Wherever a method is named below, the value is a machine-learned estimate of what it would give, not a calculation or measurement. Some random noise has been added.

For a vacancy of B next to La on B's site in cubic BAs (F-43m), we find the surrogate hybrid DFT (HSE06) association energy (neutral defects, positive if bound) to be about 3.3 eV.
[surrogate r²SCAN+rVV10] The relaxed film-substrate work of separation for Nb(110) bonded to MoO2(010) with fluorine at a coverage of 1/2 ML in between (remark: this method has passed no lab check, and failed one on pairs that react) is 1.92 J/m².
Surrogate hybrid DFT (HSE06) binding energy (positive if they attract) (between neutral defects) for a pair made of Pd at the Ge position and Y at the Ge position in zinc blende Si$_{0.5}$Ge$_{0.5}$ (ordered alloy): 1.4 eV.
If surrogate hybrid DFT (HSE06) is used for the complex formed when interstitial ruthenium joins the dopant-decorated vacancy Ga3V in elemental silicon, the resulting neutral-interstitial binding energy is 2.6 eV.
With the surrogate hybrid DFT (HSE06) functional, the pair binding energy (neutral defects, energy released on pairing) for the (Na$_{Ge}$ + S$_{i}$) complex in diamond-cubic Ge (Fd$\bar{3}$m) works out to 2.3 eV.
Note on the Hf2La2O7/Si(100) heterointerface hosting an extra tungsten atom between lattice sites (remark: an idealized interface; a learned potential made the glass): segregation energy (energy change on moving the dopant from inside the semiconductor to its most stable interface site) with surrogate DFT (r2SCAN) is 0.3 eV.
For reference, the surrogate DFT (r2SCAN) bulk-to-interface transfer energy (dopant energy at the best interface site minus that in the semiconductor) for Hf2Cu on Si(110) with substitutional bismuth on the Si site at the interface (remark: an idealized interface) is -1.3 eV.
The surrogate hybrid DFT (HSE06) value of the interstitial detachment energy (cost of moving the added interstitial far from the cluster, all species neutral) for palladium at an interstitial site added to a monovacancy with four Bi substituted in its first shell in diamond-cubic germanium is 0.78 eV.
The surrogate hybrid DFT (HSE06) functional places the binding energy of the complex for neutral defects (positive means attraction) for Cd on Si's site next to O on Si's site in diamond cubic Si (Fd-3m) at 2.6 eV.
Surrogate r²SCAN+rVV10 predicts the relaxed separation energy per unit area for Co-terminated CoSi(111) coated with Cu3Au(111), with nitrogen at a dose of 1.3e15 cm^-2 at the boundary (remark: this method has passed no lab check, and failed one on pairs that react) to be 1.3 J/m².
Result for the Si_Ge substitutional defect at the interface that Ge(100) forms with Ti3Cu4 (relaxed from COD 1525233) (remark: an idealized interface), surrogate DFT (r2SCAN) level, best-site segregation energy (interface minus semiconductor interior): -0.3 eV.
Property: segregation energy (best interface site versus semiconductor bulk, negative values favour pile-up); system: magnesium substituting for Si where HfGe2 (C49) meets Si(100) (remark: an idealized interface); surrogate DFT (r2SCAN) value: -2.2 eV.
